Approximate values from a learned model for known or invented materials (not first-principles results).

## GaSbS₃ in Cmc2₁
ML-r2SCAN+rVV10 results
remark: without LO-TO splitting
top zone-centre optical mode: 378 1/cm

## SrAg6Ge2 in P4/mmm
ML-DFT-r2SCAN results
modulus of rigidity: 27.9 GPa

## K₂N₂O₅ in P1̄
ML-DFT-r2SCAN results
low-frequency dielectric constant: 4.89

## TaRuSb(110)/SnO₂(100) stack, fit 2
ML-r2SCAN+rVV10 results
remark: this method failed a lab check
work per unit area to separate the interface into two free surfaces: 2.60 J/m2

## K3H3C5S3O4 in C2/c, (310) surface, from the bulk band edges
ML-DFT-r2SCAN results
ionisation energy: 5.07 eV

## BeSiAsP in Cc, As-site Sn
ML-r2SCAN with HSE06 band edges results
remark: further charges may be stable
(0/-1) defect level above the top of the valence band: 0.75 eV

## GaBa₂SiP in P2₁/m
ML-r2SCAN+rVV10 results
conduction-band effective mass: 0.48 m_0

## CaSnO₃/PbHf₀.₅Ti₀.₅O₃ heterojunction (substrate: SrTiO₃(001))
an ML model of a dielectric-dependent hybrid+SOC results
remark: this method failed a lab check
CBM of PbHf₀.₅Ti₀.₅O₃ relative to CaSnO₃: -0.29 eV